{"formula": "Cs2RbAlF6", "sg": "R-3m", "xc": "ML-r2SCAN", "highest zone-center longitudinal optical phonon frequency [cm^-1]": 640}